Surrogate-model predictions

{"formula": "orthorhombic ZrPtGe(001)/hexagonal Be(0001)", "xc": "surrogate r2SCAN+rVV10", "separation work [J/m2]": 3.21}
{"formula": "hexagonal Hf₅Si₃(101̄0)/TiSi₂(021) [Cmcm]", "xc": "surrogate r2SCAN+rVV10", "separation work [J/m2]": 3.72}
{"formula": "hexagonal V₂AlC(0001)/rhombohedral B₆P(0001)", "xc": "surrogate r2SCAN+rVV10", "remark": "this method failed a lab check: work of separation", "separation work [J/m2]": 5.42}
{"formula": "rhombohedral NaLuS₂(101̄4)/cubic ZrO₂(110)", "xc": "surrogate r2SCAN+rVV10", "separation work [J/m2]": 1.04}
{"formula": "tetragonal TiSb₂(110)/hexagonal Cr₂AlC(0001)", "xc": "surrogate r2SCAN+rVV10", "separation work [J/m2]": 3.67}
{"formula": "Be(0001)/rock salt-type LiF(001) interface", "xc": "surrogate r2SCAN+rVV10", "remark": "this method failed a lab check: a work of adhesion's change between two substrates", "ideal work of separation (W_sep) [J/m2]": 0.33}
{"formula": "Ag(111)/sinoite-type Si₂N₂O(110) interface", "xc": "surrogate r2SCAN+rVV10", "remark": "this method failed its lab check", "ideal work of separation (W_sep) [J/m2]": 1.17}
{"formula": "cubic Pd(100)/cubic Mo₃Si(100)", "xc": "surrogate r2SCAN+rVV10", "separation work [J/m2]": 4.47}
{"formula": "cubic Ni(111)/orthorhombic RuGa₂(010)", "xc": "surrogate r2SCAN+rVV10", "remark": "this method failed a lab check: work of separation", "separation work [J/m2]": 3.54}
{"formula": "Pb(001)/TiO₂(101) (anatase type) interface", "xc": "surrogate r2SCAN+rVV10", "remark": "this method failed a lab check: a work of adhesion's change between two substrates", "ideal work of separation (W_sep) [J/m2]": 0.44}
{"formula": "P4/mmm MnGa(001) on Pnma YAlO3(001)", "xc": "surrogate r2SCAN+rVV10", "remark": "this method failed a lab check: work of separation", "separation work [J/m2]": 1.58}
{"formula": "orthorhombic BaPd(111)/cubic Co(111)", "xc": "surrogate r2SCAN+rVV10", "separation work [J/m2]": 2.08}
{"formula": "Fd-3m Bi2Sn2O7(110) on Ama2 Sr2GeSe4(010)", "xc": "surrogate r2SCAN+rVV10", "separation work [J/m2]": 0.86}
{"formula": "Pm-3m TiIr3(100) on I4/mmm Gd2BiO2(001)", "xc": "surrogate r2SCAN+rVV10", "separation work [J/m2]": 4.01}
{"formula": "cubic PbTiO₃(100)/tetragonal Th₂N₂Te(102)", "xc": "surrogate r2SCAN+rVV10", "separation work [J/m2]": 1.99}
{"formula": "orthorhombic ScAlN₂(110) [wurtzite (10-10)]/monoclinic ZnV₂O₆(001)", "xc": "surrogate r2SCAN+rVV10", "separation work [J/m2]": 1.7}
{"formula": "orthorhombic LaRh(001)/trigonal CaI₂(0001)", "xc": "surrogate r2SCAN+rVV10", "remark": "this method failed a lab check: work of separation", "separation work [J/m2]": 0.28}
{"formula": "Fm-3m Al(110) on I-42m V3S(110)", "xc": "surrogate r2SCAN+rVV10", "separation work [J/m2]": 2.42}
{"formula": "Pm-3m SrMg(100) on Pm-3m Pd3Sn(111)", "xc": "surrogate r2SCAN+rVV10", "separation work [J/m2]": 2.23}
{"formula": "rhombohedral Pt₂Te₃(0001)/rhombohedral PrAlO₃(0001)", "xc": "surrogate r2SCAN+rVV10", "remark": "this method failed a lab check: work of separation", "separation work [J/m2]": 0.41}
{"formula": "P4mm BaTiO3(100) on P63/mmc BaAgP(10-10)", "xc": "surrogate r2SCAN+rVV10", "separation work [J/m2]": 0.7}
{"formula": "rhombohedral NaErS₂(101̄4)/cubic CsPbCl₃(110)", "xc": "surrogate r2SCAN+rVV10", "separation work [J/m2]": 0.44}
{"formula": "P63/mmc PtSn(10-10) on P-3m1 CaMg2As2(10-11)", "xc": "surrogate r2SCAN+rVV10", "remark": "this method failed a lab check: work of separation", "separation work [J/m2]": 0.96}
{"formula": "I4/mmm Ba2ZnN2(101) on R-3m Ba2NF(0001)", "xc": "surrogate r2SCAN+rVV10", "separation work [J/m2]": 0.47}
{"formula": "F-43m HfPdSn(110) on I41/amd TbPO4(100)", "xc": "surrogate r2SCAN+rVV10", "separation work [J/m2]": 1.63}
{"formula": "monoclinic Pd₇Se₂(101̄)/orthorhombic Pd₇Se₄(010)", "xc": "surrogate r2SCAN+rVV10", "separation work [J/m2]": 2.34}
{"formula": "I4/mmm HfH2(112) on Fm-3m Pd(110)", "xc": "surrogate r2SCAN+rVV10", "separation work [J/m2]": 4.08}
{"formula": "cubic NbFeSb(110)/trigonal La₂O₂Se(011̄1)", "xc": "surrogate r2SCAN+rVV10", "separation work [J/m2]": 1.15}
{"formula": "cubic YB₁₂(100)/trigonal Ta₂C(0001)", "xc": "surrogate r2SCAN+rVV10", "separation work [J/m2]": 5.26}
{"formula": "rhombohedral LaCuO₃(011̄2)/tetragonal Pd₄S(100)", "xc": "surrogate r2SCAN+rVV10", "separation work [J/m2]": 2.45}
{"formula": "cubic CoSi₂(111)/hexagonal Sr₃GaN₃(0001)", "xc": "surrogate r2SCAN+rVV10", "remark": "this method failed a lab check: work of separation", "separation work [J/m2]": 2.02}
{"formula": "Im-3m V(111) on P63/mmc Dy(0001)", "xc": "surrogate r2SCAN+rVV10", "separation work [J/m2]": 3.3}